# Machine-learning estimates for real and hypothetical materials (not simulated directly)

When cubic Ba8Y3Pt4O18 (space group Pm-3m) is calculated with ML-DFT (r2SCAN), the total DOS at the Fermi energy calculated with SOC is 0.42 per eV per atom.
When Tm2Rh2Ga (space group P4/mbm) is calculated with ML-DFT (r2SCAN), the total DOS at the Fermi energy calculated with SOC is 0.51 per eV per atom.
When Zr4InGa11 (space group I4/mmm) is calculated with ML-DFT (r2SCAN), the total DOS at the Fermi energy calculated with SOC is 0.29 per eV per atom.
We ran ML-DFT (r2SCAN) on orthorhombic RuRh2Pt2 (space group Immm) and found that its total DOS at the Fermi energy calculated with SOC is 1.3 per eV per atom.
When cubic PdPtCuIn (space group F-43m) is calculated with ML-DFT (r2SCAN), the total DOS at the Fermi energy calculated with SOC is 0.40 per eV per atom.
We ran ML-DFT (r2SCAN) on orthorhombic La3ScRh2In2Sn (space group Amm2) and found that its total DOS at the Fermi energy calculated with SOC is 0.56 per eV per atom.
When tetragonal La2Cu4AuGe3 (space group P-4m2) is calculated with ML-DFT (r2SCAN), the total DOS at the Fermi energy calculated with SOC is 0.37 per eV per atom.
When cubic HfNiPtLi (space group F-43m) is calculated with ML-DFT (r2SCAN), the total DOS at the Fermi energy calculated with SOC is 0.53 per eV per atom.
When cubic MgRhCuAu (space group F-43m) is calculated with ML-DFT (r2SCAN), the total DOS at the Fermi energy calculated with SOC is 0.30 per eV per atom.
When tetragonal Zr8PdPt5 (space group I-4) is calculated with ML-DFT (r2SCAN), the total DOS at the Fermi energy calculated with SOC is 0.9 per eV per atom.
When monoclinic Ti6Ru5Rh (space group C2/m) is calculated with ML-DFT (r2SCAN), the total DOS at the Fermi energy calculated with SOC is 0.28 per eV per atom.
We ran ML-r²SCAN+rVV10 on monoclinic In2GaSnTe6 (space group C2/c) and found that its total DOS at the Fermi energy calculated with SOC is 0.22 per eV per atom.
We ran ML-DFT (r2SCAN) on La2Pd4Ga3Ca (space group P-4m2) and found that its total DOS at the Fermi energy calculated with SOC is 0.7 per eV per atom.
When orthorhombic Ta4CoAs8Pd21 (space group Cmmm) is calculated with ML-DFT (r2SCAN), the total DOS at the Fermi energy calculated with SOC is 0.40 per eV per atom.
When trigonal LaNdSc4N6 (space group P-3m1) is calculated with ML-r²SCAN+rVV10, the total DOS at the Fermi energy calculated with SOC is 0.029 per eV per atom.
When rhombohedral AlW4N (space group R3c) is calculated with ML-DFT (r2SCAN), the total DOS at the Fermi energy calculated with SOC is 0.37 per eV per atom.